| crystal | symmetry | case | method | remark | result |
|---|---|---|---|---|---|
| AcInO3 | P6_3cm, no. 185 | neutral vacant In site, In-rich | ML-r²SCAN | - | E_f 8.02 eV |
| As3BaCu3Rb2Sn3 | Pm, no. 6 | - | ML-r²SCAN+rVV10 | - | bare plasma frequency ωpl 2.99 eV |
| Mg2Ir3Sn | R-3m | - | ML-r²SCAN | without LO-TO splitting | highest optical phonon frequency at Γ 293 cm^-1 |
| As5Fe2Si | Pbam, no. 55 | (130) surface | an ML model of the study of adsorption in HSE06+D4 (starting from r²SCAN's structures) | - | O* adsorption energy ΔE_ads (hybrid DFT, HSE06+D4) 0.14 eV |
| InAs1−xPx (x = 0.8125)–InxGa1−xP (x = 0.9375) heterointerface, pseudomorphic on InP(110) | - | - | ML-HSE06 + SOC | this method failed a lab check | CBO (In0.9375Ga0.0625P relative to InAs0.1875P0.8125) 0.04 eV |
| La2S9W6 | P-1, no. 2 | - | ML-r²SCAN | - | bulk modulus K 86 GPa |
| Cu5Au2Zn5 | C2/m | (203) surface | ML-r²SCAN | - | work function Φ 4.75 eV |
| Fd-3m MgCu2(100) on Pnma GeSe(100) | - | - | ML-r²SCAN+rVV10 with HSE06 band edges | this method failed a lab check | n-SBH 0.50 eV |
| K2Se6Tm2U | C2/m, no. 12 | - | ML-r²SCAN+rVV10 | - | CBM effective mass 9.7 m_e |
| Al4As6O21 | P-62c | (10-10) surface | ML-r²SCAN | - | ionisation energy 8.14 eV |
| Mg4O9Ta2 | P6_3/m, no. 176 | - | ML-r²SCAN | - | low-frequency dielectric constant 11.6 |
| Ta0.48Zn0.31Nb0.21Ox glass | - | - | ML-r²SCAN+rVV10 | a learned potential made the glass | density (d) 6.54 g/cm3 |